Machine-learning estimates, not calculations

We ran ML-predicted HSE06 on an aluminum vacancy beside manganese replacing an aluminum atom in θ-Al2O3 in C2/m and found that its pair binding energy at total charge -4 is -1.37 eV. When a single Y atom replacing In immediately neighbouring Te at a site normally held by O in bixbyite In2O3 is calculated with ML-predicted HSE06, the defect-pair binding energy for Te_O(+2) + Y_In(0) → Te_O–Y_In(+2) is 0.22 eV. We ran surrogate HSE06 on a manganese atom at an interstitial site beside a vacant oxygen site in monoclinic ZrO2 in P21/c and found that its binding energy (positive if they attract) (v_O(0) + Mn_i(-1) → v_O–Mn_i(-1)) is 1.07 eV. We ran estimated HSE06 on the Fe_Hf-V_Hf complex in ferroelectric orthorhombic HfO2 and found that its binding energy (positive if they attract) (between neutral defects) is 0.57 eV. We ran ML-estimated HSE06 on a single Lu atom replacing Si adjacent to one Lu atom in place of a host Si atom in silicon and found that its binding energy (positive if they attract) (Lu_Si(-1) + Lu_Si(0) → Lu_Si–Lu_Si(-1)) is 0.71 eV. We ran estimated HSE06 on the Zn_Ge-Be_i pair in quartz-type GeO2 and found that its association energy for Zn_Ge(-1) + Be_i(+2) → Zn_Ge–Be_i(+1) is 2.88 eV. When a Cl atom at an interstitial site paired with a N atom at an interstitial site in zinc-blende GaP is calculated with ML-predicted HSE06, the binding energy (positive if they attract) (Cl_i(+1) + N_i(-1) → Cl_i–N_i(0)) is 1.59 eV. We ran estimated HSE06 on the nearest-neighbour configuration of the C-on-O substitution and an interstitial H atom in rutile SnO2 in P42/mnm and found that its binding energy for E_F pinned at mid-gap is -0.22 eV.